ML-r²SCAN+rVV10 predicts that Zn/Hf site exchange in hexagonal Hf$_{6}$Sb$_{2}$Zn (P$\bar{6}$2m, hexagonal) (charge: 0) has an energy cost of swapping two nearby atoms of 2.75 eV. ML-r²SCAN predicts that La5Sc2Zn6In4Cu10Ni3 (Pmmm) has a formation energy from the elements of -0.33 eV/atom. ML-r²SCAN predicts that melt-quenched amorphous HfO$_{2}$-ZrO$_{2}$-SiO$_{2}$-Al$_{2}$O$_{3}$ (molar ratio 56.5:22:16.8:4.7) (remark: a learned potential made the glass) has a total dielectric constant (electronic + ionic) of 16.0. ML-r²SCAN+rVV10 predicts that LaCoSi3 (I4mm) has a formation energy from the elements of -0.65 eV/atom.